A machine-learned model estimated all of the following values to approximate the stated functional; they are not calculations or measurements. Some random noise has been added.

Entry for the complex formed by Ag at the In position and an O vacancy in indium gallium zinc oxide (P2/m, ordered alloy phase): ML-estimated HSE06 binding energy E_b (neutral defects, isolated defects minus complex) = 3.43 eV.
The ML-estimated r2SCAN value of the work of separation (relaxed, with the impurity staying on whichever surface gives the lower energy) for the NiAl(110)/Ti2N(110) boundary decorated with N at 6.3 atoms per nm² (remark: not checked against measurements) is about 1.6 J m-2.
As for Au on Ge's site next to Mn on Ge's site in zinc-blende SiGe (F-43m, an ordered alloy), the association energy (neutral pair from neutral constituents, positive if bound) with ML-estimated HSE06 comes out at 0.67 eV.
Question: For the defect in silicon-I made by adding an interstitial W atom to the vacancy-dopant cluster In3V (remark: all defects neutral), what is the stepwise interstitial binding energy in ML-estimated HSE06? Answer: 1.68 eV.
Property: pairing energy (neutral pair from neutral constituents, isolated defects minus complex); system: Cl on Ge's site next to F on Ge's site in diamond-cubic Ge (Fd-3m); ML-estimated HSE06 value: about 2.1 eV.
The ML-estimated HSE06 data give the pair dissociation energy (energy needed to split the neutral pair into isolated neutral defects) for MoSe2 monolayer with Bi at a site normally held by Se sitting right next to a single Al adatom as about 1.55 eV.
